Surrogate-model predictions

compound, theory, remark, work of separation W_sep [J m⁻²]
R-3m PtCoO2(01-12) on P-4m2 AlGaAs2(100) [zincblende (110)], estimated r2SCAN+rVV10, this method failed a lab check: work of separation, 1.35
Y2Si2O7 (110) (C2/m)/Ba2NF (01-12) (R-3m) stack, estimated r2SCAN+rVV10, -, 0.66